Estimated by a model fitted to DFT

Q: What does estimated r2SCAN+rVV10 give for W (110) on a MnP-type PdSi (011) substrate (remark: this method has passed no lab check, and failed one on pairs that react)?
A: The work of separation is 3.83 J/m².

Task: estimate the estimated r2SCAN+rVV10 result for LiCoO2 (0001) (R-3m) deposited on RbLaSe2 (11-20) (R-3m).
Answer: work of separation 1.01 J/m²

Q: What does estimated r2SCAN+rVV10 give for TaSb2 (10-1) (C2/m) deposited on GeO2 (01-11) (P3_121) (remark: this method failed a lab check: work of separation)?
A: The work of separation is 1.65 J/m².

Q: What does estimated r2SCAN+rVV10 give for Immm Nb3B4(001) on R-3m KLaTe2(10-14) (remark: this method failed a lab check: work of separation)?
A: The work of separation is 1.31 J/m².

Q: What does estimated r2SCAN+rVV10 give for LaZn5 (11-21) (P6/mmm) deposited on Cu15Si4 (100) (I-43d)?
A: The work of separation is 2.77 J/m².

Task: estimate the estimated r2SCAN+rVV10 result for BeSe (111)A (F-43m) deposited on Ac2O3 (0001) (P-3m1).
Answer: work of separation 1.58 J/m²

Task: estimate the estimated r2SCAN+rVV10 result for NaF (100) (Fm-3m) deposited on Cs2HgO2 (001) (I4/mmm).
Answer: work of separation 0.28 J/m²

Q: What does estimated r2SCAN+rVV10 give for Ta2N (11-2-1) (P-31m) deposited on AlB2 (10-11) (P6/mmm)?
A: The work of separation is 3.54 J/m².